Estimated by a model fitted to DFT

Q: What does ML-r2SCAN+rVV10 give for R32 Ni3S2(10-11) on R32 Ni3Se2(01-12)?
A: The W_sep is 0.9 J m⁻².

Task: estimate the ML-r2SCAN+rVV10 result for a hexagonal Be(0001)/cubic LuPd(111) stack.
Answer: W_sep 2.96 J m⁻²

Task: estimate the ML-r2SCAN+rVV10 result for a film of Pd(111) on MgCO₃(101̄4) (calcite type) (remark: this method failed a lab check: a work of adhesion's change between two substrates).
Answer: W_sep 0.66 J m⁻²

Task: estimate the ML-r2SCAN+rVV10 result for Ca(111) on LaGaO3(120) (orthorhombic perovskite structure) (remark: this method failed a lab check: a work of adhesion's change between two substrates).
Answer: W_sep 2.08 J m⁻²

Q: What does ML-r2SCAN+rVV10 give for a cubic Nb(110)/hexagonal Hf₅Si₃(101̄1) stack?
A: The W_sep is 3.79 J m⁻².

Task: estimate the ML-r2SCAN+rVV10 result for P63/mmc Cr2AlC(0001) on P212121 GeF2(101) (remark: this method failed a lab check: work of separation).
Answer: W_sep 1.88 J m⁻²

Task: estimate the ML-r2SCAN+rVV10 result for a hexagonal Sc₅Ge₃(101̄0)/hexagonal NbN(101̄1) stack.
Answer: W_sep 3.55 J m⁻²

Q: What does ML-r2SCAN+rVV10 give for a hexagonal LiPd(101̄0)/tetragonal Mo₂B(001) stack?
A: The W_sep is 3.8 J m⁻².

Task: estimate the ML-r2SCAN+rVV10 result for Ir(001) on BaWO4(101) (scheelite structure) (remark: this method failed a lab check: a work of adhesion's change between two substrates).
Answer: W_sep 0.81 J m⁻²

Q: What does ML-r2SCAN+rVV10 give for a cubic TaIr₃(111)/TiSi₂(001) (Fddd) stack?
A: The W_sep is 5.13 J m⁻².

Q: What does ML-r2SCAN+rVV10 give for a cubic TiN(100)/tetragonal SrMoO₄(001) stack (remark: this method failed a lab check: work of separation)?
A: The W_sep is 0.73 J m⁻².

Q: What does ML-r2SCAN+rVV10 give for I4/mcm Nb5Si3(100) on Fd-3m ScNi2(100)?
A: The W_sep is 4.11 J m⁻².

Task: estimate the ML-r2SCAN+rVV10 result for R-3m CdCN2(01-12) on P4/nmm BiOBr(001).
Answer: W_sep 0.31 J m⁻²

Q: What does ML-r2SCAN+rVV10 give for Pnma PtGe(001) on I41/amd ScVO4(101) (remark: this method failed a lab check: work of separation)?
A: The W_sep is 0.71 J m⁻².

Task: estimate the ML-r2SCAN+rVV10 result for a cubic LiAlSi(100)/cubic BaSnO₃(110) stack.
Answer: W_sep 2.88 J m⁻²

Task: estimate the ML-r2SCAN+rVV10 result for a rhombohedral Y₂C(0001)/trigonal InSiTe₃(0001) stack (remark: this method failed a lab check: work of separation).
Answer: W_sep 1.91 J m⁻²

Q: What does ML-r2SCAN+rVV10 give for an orthorhombic YGe(010)/orthorhombic Ta₅B₆(010) stack?
A: The W_sep is 3.49 J m⁻².

Task: estimate the ML-r2SCAN+rVV10 result for F-43m InAs(110) on Pna21 BiInO3(010).
Answer: W_sep 1.17 J m⁻²

Task: estimate the ML-r2SCAN+rVV10 result for P63/mmc AlTi4N3(0001) on P42/mnm GeO2(101) (remark: this method failed a lab check: work of separation).
Answer: W_sep 5.95 J m⁻²

Q: What does ML-r2SCAN+rVV10 give for Fm-3m Co2MnSi(110) on F-43m SiC(110) (remark: this method failed a lab check: work of separation)?
A: The W_sep is 3.2 J m⁻².

Task: estimate the ML-r2SCAN+rVV10 result for a film of Rh(001) on Ta₂C(011̄2) (anti-CdI2 type) (remark: this method has passed no lab check, and failed one on pairs that react).
Answer: W_sep 5.01 J m⁻²

Task: estimate the ML-r2SCAN+rVV10 result for a hexagonal Mg(101̄0)/rhombohedral ScCl₃(0001) stack (remark: this method failed a lab check: work of separation).
Answer: W_sep 0.16 J m⁻²

Q: What does ML-r2SCAN+rVV10 give for an orthorhombic CoB(110)/cubic CdS(100) stack (remark: this method failed a lab check: work of separation)?
A: The W_sep is 2.14 J m⁻².

Task: estimate the ML-r2SCAN+rVV10 result for a cubic HfW₂(110)/cubic CoSi(110) stack.
Answer: W_sep 4.87 J m⁻²